A machine-learned model estimated all of the following values to approximate the stated functional; they are not calculations or measurements. Some random noise has been added.

We consider Bi(0001) deposited over O impurities at 4.2e14 cm⁻² on Fe2P-type Pd2Si(0001) (remark: this method has passed no lab check, and failed one on pairs that react), for which the ML-predicted r2SCAN+rVV10 work of separation (relaxed separated slabs minus the joined interface, per unit area, with the impurity on its preferred side) is 1.0 J/m2.
When the Ni(111)/Si3N4(0001) (β-silicon nitride structure) junction incorporating Ti at 0.22 monolayer coverage (remark: this method failed its lab check) is treated with ML-predicted r2SCAN+rVV10, the relaxed work of adhesion is 3.8 J/m2.
The entry for an overlayer of Sn(100) on TaN(10-11) (ε-TaN structure) with an amount of Cr equivalent to 1.25 ML at the buried interface (remark: not checked against measurements) records the ML-predicted r2SCAN relaxed adhesion energy (work per area to split the interface, minimized over which surface keeps the impurity) as about 3.1 J/m².
Property: interfacial work of separation (both surfaces relaxed, impurity retained by the one that binds it more strongly); system: Bi(0001)/MoSi2(110) (molybdenum disilicide structure) with 2.4e14 atoms/cm² of Cl between film and substrate (remark: this method has passed no lab check, and failed one on pairs that react); ML-predicted r2SCAN+rVV10 value: 0.4 J/m².
Using ML-predicted r2SCAN, we find that the interfacial work of separation for Al(111) on ε-TaN-type TaN(11-20) with an amount of H equivalent to 0.22 ML between them (remark: not checked against measurements) is 1.1 J/m².
The ML-predicted r2SCAN+rVV10 work of separation (relaxed separated slabs minus the joined interface, per unit area, with the impurity on its preferred side) for the Ir(001)/Ta2O5(110) (B-type pentoxide structure) interface with 13.6 atoms of O per square nanometre (remark: this method failed a lab check: a work of adhesion's change between two substrates) is about 0.5 J/m2.
Method: ML-predicted r2SCAN+rVV10; property: film-substrate work of separation (including relaxation, with the impurity remaining on the surface where it is more stable); structure: the Al3Sc(111)-on-rock salt-type TaN(001) interface carrying an amount of B equivalent to 2/3 ML (remark: this method has passed no lab check, and failed one on pairs that react); value: 2.68 J/m2.
In this work, the work of separation (relaxed, with the impurity staying on whichever surface gives the lower energy) for Pd(001) on Sr-ended orthorhombic perovskite-type SrHfO3(101) with Cl at a dose of 1.2e15 cm^-2 between them (remark: not checked against measurements) at the ML-predicted r2SCAN level is 0.9 J/m2.
Turning to the Bi(0001)/V-ended 211 MAX-type V2AlC(0001) stack with Cr impurities at 1.2e15 cm⁻² between the layers (remark: this method has passed no lab check, and failed one on pairs that react), the ML-predicted r2SCAN+rVV10 work of separation (relaxed, with the impurity staying on whichever surface gives the lower energy) amounts to 2.4 J/m².
For Os(0001) on CaF2(111) (fluorite structure) with a sheet density of 6.7e14 Mg atoms per cm² where the two meet (remark: not checked against measurements), the ML-predicted r2SCAN relaxed separation work (lower of the values for leaving the impurity on the film or on the substrate) is 0.8 J/m2.
For Al3Sc(111) on NbB(010) (CrB structure) with F at a coverage of 1/4 ML where the two meet (remark: not checked against measurements), the relaxed separation work at the ML-predicted r2SCAN level of theory is 2.43 J/m2.
Result for RuAl(110) bonded to Si3N4(10-10) (β-silicon nitride structure) with Al impurities at 9.1e14 cm⁻² in between (remark: this method failed its lab check), ML-predicted r2SCAN+rVV10 level, film-substrate work of separation (including relaxation, with the impurity remaining on the surface where it is more stable): about 2.3 J/m².
For an interface holding Zr at 2/3 monolayer coverage between Mo(110) and Mo-ended SrMoO3(001) (cubic perovskite structure) (remark: this method has passed no lab check, and failed one on pairs that react), the ML-predicted r2SCAN+rVV10 relaxed separation work (lower of the values for leaving the impurity on the film or on the substrate) is about 3.6 J/m2.
For Ta(110)/LiYF4(101) (scheelite structure) with Cl at 0.58 monolayer coverage between film and substrate (remark: this method failed a lab check: a work of adhesion's change between two substrates), the ML-predicted r2SCAN+rVV10 interfacial work of separation is 0.2 J/m2.
What does ML-predicted r2SCAN give for the film-substrate work of separation (including relaxation, with the impurity remaining on the surface where it is more stable) of W(110)/HfO2(-111) (baddeleyite structure) with 1/2 ML of P between film and substrate (remark: not checked against measurements)? 0.52 J/m².
Next is a film of Ta(110) on HfO2(-111) (baddeleyite structure) with 9.2e14 Mg atoms per square centimetre at the interface (remark: not checked against measurements), where ML-predicted r2SCAN puts the relaxed work of separation at 1.1 J/m².
ML-predicted r2SCAN predicts the interfacial work of separation (both surfaces relaxed, impurity retained by the one that binds it more strongly) for a film of Sn(100) on rhombohedral trifluoride-type AlF3(01-12) with H at 1.10 monolayer coverage at the interface (remark: not checked against measurements) to be 0.0 J/m².
